Q: What does ML-HSE06 + spin-orbit coupling give for the In0.6875Al0.3125As0.75Sb0.25/GaAsSb (31.25% Sb) heterojunction, strained to InP (001) (remark: this method failed a lab check)?
A: The electron barrier from In0.6875Al0.3125As0.75Sb0.25 into GaAs0.6875Sb0.3125 is 0.00 eV.